Surrogate-model predictions

ML-r2SCAN+rVV10 predicts that Nb(110) on PtSi(111) (MnP structure) (remark: this method has passed no lab check, and failed one on pairs that react) has a work of separation of 3.85 J/m².
ML-r2SCAN+rVV10 predicts that hexagonal Pd$_2$Ge(10$\bar{1}$0) on a tetragonal Hf$_5$Te$_4$(110) substrate has a work of separation of 1.88 J/m².
ML-r2SCAN+rVV10 gives δ-NbN(100) on a rhombohedral LaCuO$_2$(01$\bar{1}$2) substrate (remark: this method failed a lab check: work of separation) a work of separation of 1.24 J/m².
ML-r2SCAN+rVV10 gives cubic YB$_{12}$(110) on a cubic Cu$_3$VS$_4$(110) substrate (remark: this method failed a lab check: work of separation) a work of separation of 1.87 J/m².
ML-r2SCAN+rVV10 gives cubic Mg$_3$NF$_3$(100) on a cubic InAs(100) substrate a work of separation of 0.92 J/m².
ML-r2SCAN+rVV10 predicts that Ti(0001) deposited on SrO-terminated cubic perovskite-type SrTiO$_3$(001) (remark: this method failed a lab check: a work of adhesion's change between two substrates) has a work of separation of 1.62 J/m².
ML-r2SCAN+rVV10 gives cubic RuAl(110) on a C40 TaGe$_2$(10$\bar{1}$0) substrate a work of separation of 3.46 J/m².
ML-r2SCAN+rVV10 predicts that P63/mmc V2AlC(10-10) on P42/mnm SnO2(100) (remark: this method failed a lab check: work of separation) has a work of separation of 1.75 J/m².
ML-r2SCAN+rVV10 predicts that P6/mmm TiB2(10-12) on R3c Ag3AsS3(11-20) (remark: this method failed a lab check: work of separation) has a work of separation of 2.67 J/m².
ML-r2SCAN+rVV10 predicts that cubic HfO$_2$(110) on a cubic Sc$_2$O$_3$(110) substrate has a work of separation of 3.39 J/m².
ML-r2SCAN+rVV10 predicts that Pnma Cr3C(011) on Pbam Ru5Si3(010) has a work of separation of 5.2 J/m².
ML-r2SCAN+rVV10 gives hexagonal CaAgAs(10$\bar{1}$0) on a tetragonal Bi$_2$O$_2$Se(101) substrate a work of separation of 1 J/m².
ML-r2SCAN+rVV10 predicts that P63/mmc NbSe2(0001) on P6/mmm ThIr5(0001) has a work of separation of 2.27 J/m².
ML-r2SCAN+rVV10 predicts that Pm-3m LuPd(100) on Fddd RuGa2(111) (remark: this method failed a lab check: work of separation) has a work of separation of 3.21 J/m².
ML-r2SCAN+rVV10 gives α-Pt$_2$Si(100) on a tetragonal NbP(001) substrate a work of separation of 3.87 J/m².
ML-r2SCAN+rVV10 gives pyrochlore Ca$_2$Ta$_2$O$_7$(100) on a Ruddlesden-Popper Ba$_2$ZrS$_4$(001) substrate a work of separation of 0.87 J/m².
ML-r2SCAN+rVV10 predicts that Im-3m Mo(110) on Fm-3m HoS(100) has a work of separation of 2.31 J/m².
ML-r2SCAN+rVV10 predicts that tetragonal ScPO$_4$(110) on a rhombohedral MgTiO$_3$(01$\bar{1}$2) substrate has a work of separation of 0.91 J/m².
ML-r2SCAN+rVV10 gives cubic PbSe(110) on a monoclinic Ga$_4$GeO$_8$(001) substrate a work of separation of 0.97 J/m².
ML-r2SCAN+rVV10 predicts that MAX-phase Ti$_2$AlN(0001) on a hexagonal Hf$_5$Al$_3$N(0001) substrate has a work of separation of 4.29 J/m².
ML-r2SCAN+rVV10 gives rutile RuO$_2$(110) on a cubic CsBr(110) substrate (remark: this method failed a lab check: work of separation) a work of separation of 0.59 J/m².
ML-r2SCAN+rVV10 predicts that WC-type ZrTe(11$\bar{2}$0) on a cubic TmAu(111) substrate has a work of separation of 1.84 J/m².
ML-r2SCAN+rVV10 gives hexagonal Dy(10$\bar{1}$0) on a tetragonal Ti$_4$O$_5$(100) substrate a work of separation of 2.77 J/m².
ML-r2SCAN+rVV10 predicts that rutile IrO$_2$(100) on a rock-salt NaI(110) substrate (remark: this method failed a lab check: work of separation) has a work of separation of 1.15 J/m².